Approximate values from a learned model for possibly hypothetical materials.

| Crystal | Theory | Estimated second layer's gap [eV] |
|---|---|---|
| In0.125Ga0.875As0.0625P0.9375/GaAs0.125P0.625Sb0.25 on In0.125Ga0.875As(001) | ML-HSE06 + SOC | 1.4 |
| interface of AlxGa1−xAs (x = 0.25) with InxGa1−xP (x = 0.4375), coherently strained to (001)-oriented GaAs | ML-HSE06 + SOC | 2.0 |
| interface of AlAs1−xPx (x = 0.1875) with AlxGa1−xAs (x = 0.5), coherently strained to (001)-oriented GaAs | ML-HSE06 + SOC | 2.0 |
| interface of Si with Ge1−xSnx (x = 0.09375), coherently strained to (001)-oriented Ge | ML-HSE06 + SOC | 0.41 |